# Estimates from a network trained on simulations for materials that may not exist

* Fr₂MnCl₄ (francium manganese chloride) in I4/mmm, (101) slab: ML-r2SCAN+rVV10 occupied surface-state level above the bulk VBM 0.21 eV
* orthorhombic Sb₂Se₃(100)/α-SrBr₂(001) junction: ML-r2SCAN+rVV10 interface dipole barrier -0.3 eV
* Co(0001) coating on fluorite-structured BaF₂(111): ML-r2SCAN+rVV10 interfacial separation 2.3 Å
* Sr-La-Rh compound Sr₃LaRh in Ima2: ML-r2SCAN imaginary part of the relative permittivity at 633 nm 11
* Ba(AsF₆)F in P-1, Cl atom occupying a F lattice site, at the chemical potential limit most favorable to the defect: ML-r2SCAN with HSE06 band edges (remark: further charges may be stable) defect formation energy of the 0 charge state for EF at the valence band edge 0.6 eV
* MgAlB₃O₇ in Cmme: ML-r2SCAN estimated slope of Eg versus the natural logarithm of volume -5.0 eV
* Zn₂SnSb₂Te in R3m: ML-r2SCAN+rVV10 σ_abs/V for a small spherical nanoparticle in water at λ = 700–1350 nm 2.3 μm²/μm³
* Sr₃Sc₂(PO₄)₄ in P2₁/c: ML-r2SCAN bulk modulus (K) 74 GPa